Surrogate-model predictions for known or invented materials (not first-principles results).

Calculations on trigonal SrCa$_{2}$MnO$_{5}$ (strontium calcium manganese oxide) (space group P-3, trigonal) with ML-r²SCAN+U yield an estimated band gap of 2.45 eV.